Provenance: each value below was estimated by a machine-learned model emulating the named method, and none was calculated or measured. Some random noise has been added.

System: a single Ga atom replacing Si in the interfacial region of Ag/Si(110) (remark: an idealized interface); functional: ML-predicted r2SCAN; segregation energy (minimum dopant energy over interface sites minus its energy within the semiconductor): about -0.6 eV.
Question: For a single Zr interstitial paired with a single F atom replacing Ge at nearest-neighbour distance in Ge (Fd-3m) (remark: all defects neutral), what is the defect-defect binding energy in ML-predicted HSE06? Answer: 2.5 eV.
As for SiGe, ordered as zinc blende (the real alloy is random) containing the Ru-on-Ge substitution and the As-on-Ge substitution as nearest neighbours, the pair binding strength (energy by which the neutral pair lies below its separate neutral constituents) with ML-predicted HSE06 comes out at 0.9 eV.
Applied to the Ru(0001)/PdCoO2(01-12) (delafossite structure) junction incorporating C at 10.2 atoms per nm² (remark: not checked against measurements), ML-predicted r2SCAN gives the work of separation after relaxation as 2.4 J/m2.
Note that the ML-predicted r2SCAN dopant segregation energy (best interface site relative to the semiconductor interior, negative if the interface is preferred) for Ga substituting for Ge at the junction of Li and Ge(110) (remark: an idealized interface) is -0.5 eV.
The predicted relaxed work of adhesion for Ir(111) in contact with Pd2Si(0001) (Fe2P structure) across an interface containing 0.88 ML of S (remark: this method has passed no lab check, and failed one on pairs that react), using ML-predicted r2SCAN+rVV10, is 1.4 J/m2.
Here the solute segregation energy (energy with the dopant at its preferred interface site less that with it in the semiconductor) for an interstitial Sc atom located at the Si(111)/Ru boundary (remark: an idealized interface) is given by ML-predicted r2SCAN as -2.6 eV.
The table lists the ML-predicted r2SCAN bulk-to-interface transfer energy (dopant energy at the best interface site minus that in the semiconductor) for LaGe (relaxed from COD 7222537) on SiGe(110) with one Sn atom in place of a host Si atom at the interface (remark: an idealized interface) as about -0.7 eV.
The ML-predicted HSE06 result for the pair dissociation energy (energy needed to split the neutral pair into isolated neutral defects) of SiGe (F-43m) containing one P atom in place of a host Ge atom and Se substituting for Ge as nearest neighbours is 0.60 eV.
